BaSrGeO4 [P212121] by ML-HSE06 => electronic polarisability 11.3 Å³ per formula unit
S6Sb2Si3 [No. 217] by ML-HSE06 => electronic polarisability 46.5 Å³ per formula unit
BaF5Pd [No. 19] by ML-HSE06 => electronic polarisability 9.9 Å³ per formula unit
Cs2Ca(SeO3)2 [R-3m] by ML-r2SCAN => electronic polarisability 19.4 Å³ per formula unit